Values estimated by a neural network for possibly hypothetical materials

## junction between β-Al0.5In0.25Ga1.25O3 and β-Al0.5Ga1.5O3, pseudomorphic on β-Al1.5In0.5O3(001)
an ML model of a dielectric-dependent hybrid + SOC results
remark: this method failed a lab check
E_v(first layer) - E_v(second layer): 0.03 eV

## BiGaO3/LaAl0.25Sc0.75O3 on SrTiO3(001)
an ML model of a dielectric-dependent hybrid + SOC results
remark: this method failed a lab check
E_v(first layer) - E_v(second layer): 0.94 eV

## junction between β-AlIn0.25Ga0.75O3 and β-In0.25Ga1.75O3, pseudomorphic on β-Al0.5Ga1.5O3(−201)
an ML model of a dielectric-dependent hybrid + SOC results
remark: this method failed a lab check
E_v(first layer) - E_v(second layer): -0.20 eV

## Sr0.5Pb0.5Hf0.25Ge0.75O3/YAl0.75In0.25O3 on Sr0.5Pb0.5Hf0.25Ge0.75O3(001)
an ML model of a dielectric-dependent hybrid + SOC results
remark: this method failed a lab check
E_v(first layer) - E_v(second layer): 0.91 eV